Properties predicted by machine learning for known or invented materials (not first-principles results)

Compound  Space group  Theory  Width of hyperbolic range [eV]
Be$_{2}$Cu$_{8}$Ni$_{6}$Pt$_{15}$  I4/mmm  ML-r2SCAN  0.000